# Approximate values from a learned model for materials that may not exist (not simulated directly)

Crystal & Theory & Remark & Result \\
\hline
a-Si0.12As0.1Se0.78 & ML-r2SCAN+D3 & a learned potential made the glass & predicted energy gap excluding band tails 1.79 eV \\
amorphous magnesium gallium oxynitride (Ga/(Mg+Ga) = 0.48, N/(N+O) = 0.4) & ML-r2SCAN meta-GGA & a learned potential made the glass & predicted band gap including tail states 2.29 eV \\
amorphous silicon strontium titanium oxynitride (Sr/(Si+Sr+Ti) = 0.14, Ti/(Si+Sr+Ti) = 0.08, N/(N+O) = 0.21) & ML-HSE06 hybrid DFT & a learned potential made the glass & predicted band gap including tail states 3.56 eV \\
a-Al0.89La0.11O1.5 & ML-r2SCAN meta-GGA & a learned potential made the glass & predicted band gap including tail states 4.11 eV \\
amorphous aluminum silicon oxynitride (Si/(Al+Si) = 0.44, N/(N+O) = 0.11) & ML-HSE06 hybrid DFT & a learned potential made the glass & predicted band gap including tail states 4.76 eV \\
non-crystalline ZrO$_2$-SiO$_2$-Sc$_2$O$_3$ (molar ratio 43:40.7:16.3) & ML-r2SCAN meta-GGA & a learned potential made the glass & predicted band gap including tail states 4.09 eV \\
a-Al0.29Si0.26Sr0.23Ta0.22O1.735 & ML-HSE06 hybrid DFT & a learned potential made the glass & predicted band gap including tail states 5.24 eV \\
non-crystalline Se$_{48}$Ge$_{43}$Te$_9$ & ML-r2SCAN+D3 & a learned potential made the glass & predicted energy gap excluding band tails 1.43 eV \\
a-Si0.69Ta0.31O2.155 & ML-HSE06 hybrid DFT & a learned potential made the glass & predicted band gap including tail states 5.31 eV \\
a-Si0.64La0.28Ti0.08O1.86 & ML-HSE06 hybrid DFT & a learned potential made the glass & predicted band gap including tail states 5.06 eV \\
amorphous As58La42 oxide & ML-HSE06 hybrid DFT & a learned potential made the glass & predicted band gap including tail states 4.92 eV \\
amorphous scandium aluminum oxynitride (Al/(Sc+Al) = 0.48, N/(N+O) = 0.4) & ML-HSE06 hybrid DFT & a learned potential made the glass & predicted band gap including tail states 3.72 eV \\